Machine-learning estimates, not calculations

{"compound": "β-Ga2O3", "space_group": "#12", "system": "complex formed by a substitutional Zr impurity at the Ga site and a vanadium interstitial defect", "method": "estimated HSE06", "binding energy (positive if they attract) (Zr_Ga(+1) + vanadium_i(+2) → Zr_Ga–vanadium_i(+3)) [eV]": -0.8}
{"compound": "germanium", "system": "substitutional nitrogen on the germanium sublattice next to zinc at a germanium site", "method": "surrogate HSE06", "binding energy for all-neutral constituents [eV]": 1.72}
{"compound": "α-quartz SiO2", "system": "complex of an I atom occupying an O site and N in place of one O atom", "method": "ML-predicted HSE06", "binding energy in the neutral charge state [eV]": 3.84}
{"compound": "α-Al2O3", "system": "first-neighbour pair formed by one H atom in an interstitial position and a single K interstitial", "method": "ML-predicted HSE06", "neutral complex dissociation energy [eV]": 4.12}
{"compound": "InGaZnO4", "space_group": "P2/m", "system": "H interstitial directly beside the Sn_In substitutional defect, an ordered alloy", "method": "ML-HSE06", "binding energy in the neutral charge state [eV]": -0.39}
{"compound": "bixbyite Y2O3", "system": "Li_Y substitutional defect in the first coordination shell of a vacancy on the Y sublattice", "method": "surrogate HSE06", "binding energy (positive if they attract) (Li_Y(-1) + v_Y(0) → Li_Y–v_Y(-1)) [eV]": 1.49}
{"compound": "4H-SiC", "system": "As atom occupying a C site next to a N_i interstitial", "method": "ML-predicted HSE06", "binding energy (Fermi level at the conduction band's bottom) [eV]": 0.38}
{"compound": "hexagonal La2O3", "space_group": "P-3m1", "system": "single F interstitial and the C_O substitutional defect side by side", "method": "ML-estimated HSE06", "neutral-state association energy [eV]": 3.18}
{"compound": "monoclinic ZrO2", "system": "single P atom replacing O and a single Cu interstitial side by side", "method": "ML-estimated HSE06", "binding energy (positive if they attract) (P_O(+4) + Cu_i(+2) → P_O–Cu_i(+6)) [eV]": -0.25}
{"compound": "diamond cubic Si", "space_group": "Fd-3m", "system": "Lu on Si's site next to interstitial vanadium (V, which isn't a vacancy)", "method": "ML-estimated HSE06", "pair binding energy (Fermi energy at the valence band edge, energy released on pairing) [eV]": 0.78}
{"compound": "monoclinic HfO2", "system": "nearest-neighbor pair of an extra, interstitial nitrogen atom and cadmium replacing a hafnium atom", "method": "ML-estimated HSE06", "E_B (neutral) [eV]": 4.09}
{"compound": "HfSiO4", "space_group": "I41/amd", "system": "nearest-neighbor pair of Ge at a Hf site and an Al atom occupying a Hf site", "method": "ML-HSE06", "binding energy (positive if they attract) (between neutral defects) [eV]": 0.25}
{"compound": "wurtzite AlN", "system": "vacancy of N next to interstitial Li", "method": "ML-predicted HSE06", "complex binding energy for total charge -2 [eV]": 2.91}
{"compound": "wurtzite GaN", "space_group": "P63mc", "system": "Y occupying one Ga site in the first coordination shell of the C_N substitutional defect", "method": "ML-estimated HSE06", "binding energy (positive if they attract) (C_N(-1) + Y_Ga(0) → C_N–Y_Ga(-1)) [eV]": -0.43}
{"compound": "diamond (C)", "system": "nearest-neighbor pair of interstitial potassium and a La_C substitution", "method": "estimated HSE06", "binding energy with pair and constituents neutral [eV]": 4.85}
{"compound": "rock-salt MgO", "system": "K_i defect with the Li_i defect as its nearest neighbour", "method": "surrogate HSE06", "binding energy at E_F = the valence band's top [eV]": -0.31}
{"compound": "zinc-blende GaAs", "system": "interstitial Be atom and substitutional Hf on the Ga site side by side", "method": "ML-estimated HSE06", "pair binding energy for a Fermi level at the valence band's top [eV]": -0.57}
{"compound": "bixbyite In2O3", "system": "Be_In-N_i complex", "method": "estimated HSE06", "binding energy of the pair in charge state +1 [eV]": 2.26}
{"compound": "Si2N2O", "space_group": "Cmc21", "system": "complex of substitutional Se on the N sublattice and a Cr_i interstitial", "method": "ML-HSE06", "binding energy with the Fermi level at the valence band's top [eV]": -1.47}
{"compound": "c-BN", "system": "complex of carbon substituting for nitrogen and germanium on the boron site", "method": "ML-estimated HSE06", "energy released by the reaction C_N(-1) + Ge_B(+1) → C_N–Ge_B(0) [eV]": 1.26}
{"compound": "anatase TiO2", "system": "vacancy left by a missing Ti atom next to a single Ti vacancy", "method": "surrogate HSE06", "charge-conserving binding energy for v_Ti(-4) + v_Ti(0) → v_Ti–v_Ti(-4) [eV]": 0.63}
{"compound": "Hf0.5Zr0.5O2 in hafnia's polar orthorhombic form, with Hf and Zr in alternate (001) planes", "system": "Li_Zr-Si_Zr pair", "method": "estimated HSE06", "binding energy (positive if they attract) (Li_Zr(-1) + Si_Zr(0) → Li_Zr–Si_Zr(-1)) [eV]": 1.22}
{"compound": "zinc-blende ZnS", "system": "Al on Zn's site next to Se on S's site", "method": "ML-estimated HSE06", "binding energy (positive if they attract) (Fermi level at the conduction band's bottom) [eV]": 0.07}
{"compound": "CaF2", "space_group": "Fm-3m", "system": "Sn_Ca substitution paired with a lithium atom at an interstitial site", "method": "ML-estimated HSE06", "binding energy (positive if they attract) (Fermi level at the conduction band's bottom) [eV]": 1.24}